Properties predicted by machine learning for possibly hypothetical materials.

[ML-HSE] Ag4Li2NbS8V in Cc: electronic polarizability = 53 Å³ per formula unit
[ML-r²SCAN] CdAl2Se4 in I-4: electronic polarizability = 26 Å³ per formula unit
[ML-HSE] H2O6SeTh in Pnma: electronic polarizability = 12 Å³ per formula unit
[ML-r2SCAN and r2SCAN+rVV10] Ga4SnAs2Se in I-42m: electronic polarizability = 36 Å³ per formula unit
[ML-HSE] Ba3Sc2WO9 in Immm: electronic polarizability = 27 Å³ per formula unit
[ML-r2SCAN and r2SCAN+rVV10] FeK4Te3 in C2/c: electronic polarizability = 38 Å³ per formula unit
[ML-r²SCAN] O24P6Ta3Y in R3: electronic polarizability = 48 Å³ per formula unit
[ML-HSE] Ba2CaF6 in Immm: electronic polarizability = 11 Å³ per formula unit
[ML-HSE] Be2MgGe2O7 in P-421m: electronic polarizability = 12 Å³ per formula unit
[ML-HSE] Br2CoGe8H20O6 in P-1: electronic polarizability = 50 Å³ per formula unit
[ML-r²SCAN] O8SnV2Zr in P-3m1: electronic polarizability = 25 Å³ per formula unit
[ML-r²SCAN] Ba3Sc2SO9 in Immm: electronic polarizability = 26 Å³ per formula unit
[ML-HSE] Ca2SrBi2 in Cmc21: electronic polarizability = 32 Å³ per formula unit
[ML-r²SCAN] LaNaOTe in P4/nmm: electronic polarizability = 13 Å³ per formula unit
[ML-HSE] O6P2Sr in P2_1/c: electronic polarizability = 10 Å³ per formula unit
[ML-r2SCAN and r2SCAN+rVV10] CrMoO8Zr in P3m1: electronic polarizability = 20 Å³ per formula unit